Surrogate-model predictions

ML-r2SCAN+rVV10 run on orthorhombic SrCaSi(001) covered by orthorhombic Cs2S3(010) finished: work of separation = 0.79 J/m²
ML-r2SCAN+rVV10 run on monoclinic Ta2O5(100) covered by hexagonal MgB2(0001) (remark: this method failed a lab check: work of separation) finished: work of separation = 1.12 J/m²
ML-r2SCAN+rVV10 run on Fm-3m Ir(110) on I4/mcm Pt3Ge(101) finished: work of separation = 4.21 J/m²
ML-r2SCAN+rVV10 run on Pm-3m TlBr(110) on Pnnm InS(010) finished: work of separation = 0.47 J/m²
ML-r2SCAN+rVV10 run on Pm-3m VRh3(100) on P3112 V6C5(0001) finished: work of separation = 5.86 J/m²
ML-r2SCAN+rVV10 run on orthorhombic CaCl2(100) covered by monoclinic Al2O3(100) finished: work of separation = 0.19 J/m²
ML-r2SCAN+rVV10 run on cubic NbRuSb(100) covered by cubic CdS(100) finished: work of separation = 1.79 J/m²
ML-r2SCAN+rVV10 run on F-43m AlP(110) on I-42d CuAlS2(101) finished: work of separation = 0.73 J/m²